Task: estimate the ML-r2SCAN, quasi-harmonic to first order result for Sn₈SO₇F₁₆ (space group R3m).
Answer: r²SCAN orientation-averaged coefficient of linear thermal expansion at 300 K 17.0 ppm/K

Task: estimate the ML-HSE06 with spin–orbit coupling result for an In₀.₅₆₂₅Al₀.₁₈₇₅Ga₀.₂₅P/ZnₓCd₁₋ₓSe (x = 0.875) heterostructure grown on Ge(110) (remark: this method failed a lab check).
Answer: valence band discontinuity ΔEv (positive if higher in In₀.₅₆₂₅Al₀.₁₈₇₅Ga₀.₂₅P) 0.34 eV

Task: estimate the ML-HSE06 with spin–orbit coupling result for an InAs₁₋ₓPₓ (x = 0.9375)/InₓAl₁₋ₓAs (x = 0.8125) heterostructure grown on GaSb(001) (remark: this method failed a lab check).
Answer: valence band discontinuity ΔEv (positive if higher in InAs₀.₀₆₂₅P₀.₉₃₇₅) -0.17 eV

Task: estimate the ML-r2SCAN with hybrid band edges result for GaN with an amorphous Si₀.₈Ta₀.₂O₁.₂₈N₀.₅₅ overlayer (remark: a learned potential made the glass; this method failed a lab check).
Answer: conduction band discontinuity ΔEc (positive if higher in Si₀.₈Ta₀.₂O₁.₂₈N₀.₅₅) 2.21 eV

Task: estimate the ML-HSE06 with spin–orbit coupling result for GaAs0.25P0.75/Al0.25Ga0.75As0.5Sb0.5 on In0.1875Al0.8125As(001) (remark: this method failed a lab check).
Answer: valence band discontinuity ΔEv (positive if higher in GaAs₀.₂₅P₀.₇₅) -0.53 eV

Task: estimate the ML-r2SCAN+rVV10 with HSE06 band edges result for a NbFeSb(110)/SnO₂(100) junction.
Answer: valence band discontinuity ΔEv (positive if higher in NbFeSb) 2.74 eV

Task: estimate the ML-r2SCAN+rVV10 result for the (0001) Ta₆HfZr₂Si₆ surface (space group P3̄1m).
Answer: WF 3.61 eV

Task: estimate the ML-r2SCAN+rVV10 result for Y₃GdS₆ (space group R3̄).
Answer: hole effective mass 1.46 m_0